# Surrogate-model predictions for real and hypothetical materials

ML-r²SCAN+rVV10 with HSE06 band edges gives Sb vacancy in Cd2Si3HgSb3P3 (Cc) (remark: further charges may be stable) a transition level above valence band (0/-1) of 0.2 eV.